## TbV3CrCd2HO12 (space group P21/m)
ML-r2SCAN+U results
remark: without LO-TO splitting
highest-frequency Γ mode without LO–TO splitting: 2456 cm^-1

## HfSi (010) (Cmcm) covered by cubic GaP (100), coincidence cell 3
ML-r2SCAN+rVV10 results
remark: this method failed a lab check
ideal work of separation (W_sep): 2.29 J/m²

## Li3B3C20 (space group Pm-3n), Sb_C, at the defect's most favorable μ limit
ML-r2SCAN with HSE06 band edges results
remark: further charges may be stable
defect formation enthalpy with the Fermi energy at midgap: 4.85 eV

## Ta15ZnIr2(011) surface (space group Cccm)
an ML model of the study of adsorption in HSE06+D4 (starting from r2SCAN's structures) results
ΔE_ads of H (HSE06-D4): -1.27 eV

## non-crystalline Hf0.94Al0.06OxNy (N/(N+O) = 0.15)
ML-r2SCAN+rVV10 results
remark: a learned potential made the glass
per-atom formation energy: -3.38 eV per atom

## non-crystalline Ge44Se40Te16
ML-r²SCAN results
remark: a learned potential made the glass
dielectric constant κ (static): 19.6

## film of Pb (111) on olivine-structured BeAl2O4 (100)
ML-r2SCAN+rVV10 with HSE06 band edges results
Schottky barrier height for electrons: 4.86 eV

## Cs8MgTe3Se3 (space group Cmm2)
ML-r²SCAN results
r2SCAN electronic dielectric constant: 3.87